These calculated values have been blurred a little, so none is exact.

In the case of Ga₂AsSb (110) contacted by AuAl₂ (remark: this method failed a lab check: a barrier's change between two contacts on one III–V crystal; this method failed a lab check: a barrier's change between two nitrides or other such compounds on Si or Ge), the Schottky barrier Φp from approximate r2SCAN with HSE06 band edges is about 1.01 eV.
Approximate DFT (r2SCAN) puts the binding energy between a solute atom and a vacancy (positive if favourable) for W migration by the vacancy mechanism in Ti (P63/mmc, hcp, on Ti's site, paired with a vacancy of Ti) at 0.20 eV.
When diffusion of the Nb(Al)-V(Al) complex in Al (Fm-3m, fcc) is treated with approximate DFT (r2SCAN), the binding energy between a solute atom and a vacancy (positive if favourable) is 0.20 eV.
In this work, the binding energy between a solute atom and a vacancy (positive if favourable) for diffusion of the Mo(W)-V(W) complex in W (Im-3m, bcc) at the approximate DFT (r2SCAN) level is 0.05 eV.
For the Schottky barrier Φn for Lu5Si3 on Si(001), with segregated In (remark: this method failed its lab check), the approximate r2SCAN with HSE06 band edges value is 0.5 eV.
In the approximate DFT (r2SCAN) description of Nb migration by the vacancy mechanism in Ta (Im-3m, bcc, on Ta's site, paired with a vacancy of Ta), the formation energy ΔEf per vacancy is 2.9 eV.
Within approximate DFT (r2SCAN), the association energy ((S(O)–Znᵢ)²⁺ from S(O)⁰ + Znᵢ²⁺, > 0 is attractive) for oxygen-site sulfur adjacent to the zinc self-interstitial in zincite (ZnO) comes to about -0.01 eV.
Using approximate r2SCAN (Ansatz, on VASP's structure), we find that the dopant segregation energy referenced to the bulk for As for Si in the film (site 7, with 5 Ti and 3 Si as neighbours) at a contact of amorphous Ti0.50Si0.50 on Si, sample 11 is -0.8 eV.
The table lists the approximate r2SCAN with hybrid band edges electron tunneling barrier for a film of amorphous Al₀.₇Ta₀.₃O₁.₈ on SiGe₃ (remark: a learned potential made the glass; this method failed its lab check) as about 1.94 eV.
With the approximate DFT (r2SCAN) functional, the grain-boundary segregation free energy ΔG_seg for Cu solute in W at 450 K works out to -1.15 eV.
Result for phosphorus-site sulfur adjacent to the hydrogen interstitial in ZB InP, approximate hybrid DFT (HSE06) level, association energy (neutral pair from neutral constituents, > 0 is attractive): about 0.94 eV.
Next is Al0.75Ga0.25As/Al0.125Ga0.875As on In0.5Ga0.5P(001), where approximate HSE06 + SOC puts the conduction band step from Al₀.₇₅Ga₀.₂₅As to Al₀.₁₂₅Ga₀.₈₇₅As at about -0.5 eV.
